Learned estimates of DFT results for possibly hypothetical materials (not simulated directly).

Crystal & Space group & Case & Method & Surface energy [J/m^2] \\
\hline
ScAsS3 & P21/m & (10-1) surface & ML-r2SCAN+D4 & 0.25 \\